Surrogate-model predictions

[estimated hybrid DFT (HSE06)] zinc-blende GaAs (F-43m), As on Ga's site next to Sr on Ga's site (remark: shallow levels aren't counted): Ec − ε(+/0) = 0.53 eV
[ML-hybrid DFT (HSE06)] alpha-quartz SiO2 (P3221), nearest-neighbor Y_Si–Sc_Si pair (remark: shallow levels aren't counted): Ec − ε(2+/+) = 7.62 eV
[ML-estimated hybrid DFT (HSE06)] 4H-SiC (P63mc), B on C's site next to Ca on C's site (remark: shallow levels aren't counted): Ec − ε(+/0) = 1.95 eV
[ML-estimated hybrid DFT (HSE06)] baddeleyite (ZrO2), nearest-neighbor F_O–Ba_Zr pair (remark: shallow levels aren't counted): Ec − ε(+/-) = 3.77 eV
[ML-predicted hybrid DFT (HSE06)] HfZrO4 (Pc), nearest-neighbor Zn_Zr–Cu_Zr pair, ordered mixed crystal (remark: shallow levels aren't counted): Ec − ε(4-/5-) = 2.13 eV
[surrogate hybrid DFT (HSE06)] B4 ZnO, nearest-neighbor O_i–S_O pair (remark: shallow levels aren't counted): Ec − ε(+/0) = 1.8 eV
[ML-estimated hybrid DFT (HSE06)] wurtzite GaN (P63mc), In on Ga's site next to Mo on Ga's site (remark: shallow levels aren't counted): Ec − ε(+/0) = 0.68 eV
[estimated hybrid DFT (HSE06)] wurtzite AlN (P63mc), Fe on Al's site next to Ga on Al's site (remark: shallow levels aren't counted): Ec − ε(+/0) = 5.16 eV